NbCoMn in P-6m2, (11-21) surface by ML-DFT-r2SCAN => surface energy 2.43 J/m²
La10Y10Zr3Sn3Te6 in P42/nnm by ML-r2SCAN+rVV10 => shear modulus 33.8 GPa
Sc12Fe6In in Im-3 by ML-DFT-r2SCAN => plasma frequency 1.75 eV
HgZn3Te4 (110) surface in Pmn21, from the bulk band edges by ML-DFT-HSE06 => ionization potential 5.46 eV
BiGa2CrS6 in C2/c by ML-DFT-r2SCAN => shear modulus 30.3 GPa
Na6Si2OS6 (010) surface in P21/c, from the bulk band edges by ML-r2SCAN+rVV10 => ionization potential 4.77 eV
manganese metal in P4132, isolated Cu solute atom by ML-DFT-r2SCAN => heat of solution from its element 0.01 eV
glassy (SiO2)0.484(ZrO2)0.319(La2O3)0.099(CaO)0.099 by ML-r2SCAN with HSE06's shift (remark: a learned potential made the glass; this method failed a lab check) => predicted Tauc gap 5.74 eV
V4Rh3Ir2 in C2/m, (31-2) surface by ML-DFT-r2SCAN => work function 4.78 eV
Be2GaPN4 in Pnma by ML-DFT-r2SCAN => bulk modulus 221 GPa
bismuth in R-3m, isolated Ag solute atom by ML-r2SCAN+rVV10 => heat of solution from its element 1.09 eV
GeV2O6 in Pmna, v_O defect by ML-DD-RSH-CAM (remark: further charges may be stable) => transition level above valence band (0/-1) 2.82 eV